| Compound | Space group | Method | Result |
|---|---|---|---|
| AsBCo3O7 | Cm | ML-HSE06 | electronic permittivity 3.4 |
| Be3La2Mg6MoN10 | Imma | ML-r2SCAN | electronic permittivity by r2SCAN 6.5 |